# ML estimates for real and hypothetical materials

We ran ML-r2SCAN on Fe<sub>50</sub>B<sub>31</sub>Ti<sub>19</sub> metallic glass (remark: a learned potential made the glass) and found that its formation energy per atom (E<sub>form</sub>) is -0.15 eV/atom.